Surrogate-model predictions

1. film of cubic LaRh2 (111) on tetragonal TiAl3 (101): ML-r2SCAN+rVV10 work of separation W_sep 3.18 J/m^2
2. Fd-3m Si(110) on R3m RbIO3(11-20): ML-r2SCAN+rVV10 work of separation W_sep 2.17 J/m^2
3. film of cubic TiRe (100) on hexagonal Ru2B3 (10-12): ML-r2SCAN+rVV10 work of separation W_sep 5.49 J/m^2
4. film of cubic Cs2TeCl6 (111) on cubic BN (110): ML-r2SCAN+rVV10 work of separation W_sep 0.28 J/m^2
5. film of cubic MgCu2 (110) on cubic ZrN (100): ML-r2SCAN+rVV10 work of separation W_sep 2.2 J/m^2
6. CoAl (110) in contact with Ti2N (111): ML-r2SCAN+rVV10 (remark: this method has passed no lab check, and failed one on pairs that react) work of separation W_sep 3.11 J/m^2
7. film of hexagonal Ni3N (0001) on orthorhombic WP2 (111): ML-r2SCAN+rVV10 work of separation W_sep 3.65 J/m^2
8. P6/mmm FeSn(10-10) on Fm-3m HgF2(111): ML-r2SCAN+rVV10 (remark: this method failed a lab check: work of separation) work of separation W_sep 2.55 J/m^2
9. film of orthorhombic GdGaO3 (100) on rhombohedral CaCN2 (01-12): ML-r2SCAN+rVV10 work of separation W_sep 1.5 J/m^2
10. Pm-3m Pd3Sn(100) on P63/mmc NiSb(10-11): ML-r2SCAN+rVV10 work of separation W_sep 3.2 J/m^2
11. film of orthorhombic ZrPtGe (100) on hexagonal Os (10-10): ML-r2SCAN+rVV10 work of separation W_sep 4.76 J/m^2
12. film of cubic ThRh3 (110) on orthorhombic BaAg2 (011): ML-r2SCAN+rVV10 work of separation W_sep 2.41 J/m^2